Surrogate-model predictions

| formula | symmetry | method | r²SCAN ΔE_ads(F) [eV] |
|---|---|---|---|
| (001) Cr₅Ge₃ surface | I4/mcm, no. 140 | ML-r2SCAN | -1.21 |